Estimated by a model fitted to DFT

tetragonal molybdenum monoboride (001) covered by tetragonal Nb₃B₂(110) | estimated r2SCAN+rVV10 | work of separation W_sep 5 J m-2
cubic platinum(111) covered by orthorhombic yttrium monosilicide (111) | estimated r2SCAN+rVV10 | work of separation W_sep 4.1 J m-2
cubic aluminum arsenide (110) covered by orthorhombic gold(III) oxide (110) | estimated r2SCAN+rVV10 | work of separation W_sep 3.7 J m-2
cubic HfW₂(111) covered by hexagonal Pm(0001) | estimated r2SCAN+rVV10 | work of separation W_sep 3.6 J m-2
rhombohedral nickel chloride (0001) covered by tetragonal tungsten disilicide (110) | estimated r2SCAN+rVV10 (remark: this method failed a lab check: work of separation) | work of separation W_sep 0.4 J m-2
orthorhombic strontium pyrotantalate (010) covered by orthorhombic SRO(010) | estimated r2SCAN+rVV10 (remark: this method failed a lab check: work of separation) | work of separation W_sep 1.4 J m-2
tetragonal zirconium dihydride (101) covered by orthorhombic Pd₇Se₄(010) | estimated r2SCAN+rVV10 | work of separation W_sep 2.2 J m-2
Pm-3n V3Ge(100) on P4/mcc TaTe4(100) | estimated r2SCAN+rVV10 | work of separation W_sep 2.5 J m-2
Pbcn W2C(010) on P212121 Ag2SiO3(010) | estimated r2SCAN+rVV10 (remark: this method failed a lab check: work of separation) | work of separation W_sep 3.3 J m-2
rhombohedral calcium stannate (10-14) covered by cubic platinum(100) | estimated r2SCAN+rVV10 (remark: this method failed a lab check: work of separation) | work of separation W_sep 1.7 J m-2
rhombohedral LaCuO₂(01-12) covered by orthorhombic cobalt digermanide (110) | estimated r2SCAN+rVV10 (remark: this method failed a lab check: work of separation) | work of separation W_sep 1.4 J m-2
orthorhombic RuGa₂(111) covered by cubic TmAu(110) | estimated r2SCAN+rVV10 (remark: this method failed a lab check: work of separation) | work of separation W_sep 2.6 J m-2